ML-r²SCAN predicts that amorphous SiO2/HfO2 with an oxide layer of 75% Cs and 25% Sr (remark: a learned potential made the glass; this method failed a lab check; the HfO2 is largely crystalline) has a Vt shift of -2.056 V.
ML-r2SCAN+rVV10 predicts that the (100) surface of NbIBr2Cl (space group C2/m, No. 12) has a surface energy γ of 0.14 J/m2.
ML-HSE gives SrMgVF6 (space group C2/c, No. 15) a predicted VBM–CBM gap of 3.71 eV.
ML-r²SCAN gives a dilute Pt solute in Fe (space group Fm-3m) a heat of solution with respect to the pure elemental solute of -0.40 eV.
ML-r2SCAN+rVV10 predicts that the (110) surface of Cu2AuGeTe4 (space group I-42m, No. 121) has a surface energy γ of 0.50 J/m2.
ML-r2SCAN+rVV10 and HSE06 predicts that CsVTe2S7 (space group C2) has a high-frequency dielectric constant ε∞ of 6.76.
ML-r2SCAN with HSE06 band edges gives a Li_Cd center in CdGa4As4S (space group R3m, No. 160) (remark: further charges may be stable) an ε(0/−) − Ev of 0.04 eV.
ML-r2SCAN+rVV10 predicts that the (101) surface of KBa4Sr3Bi3S3 (space group P21/m) has a VBM depth below vacuum of 2.78 eV.
ML-r2SCANh gives ZnBe2Te3 (space group Cc, No. 9) a static dielectric constant κ of 8.7.
ML-r2SCAN with HSE06 band edges predicts that a Cl_O center in BaMgO2 (space group Cmcm, No. 63) (remark: further charges may be stable) has an ε(+/0) − Ev of 4.69 eV.
ML-r²SCAN predicts that a-Zr75Co25 (remark: a learned potential made the glass) has an energy of formation ΔEf of -0.02 eV per atom.
ML-r²SCAN predicts that BeSe (beryllium selenide) (space group R3m, No. 160) has an effective hole mass of 0.69 m_0.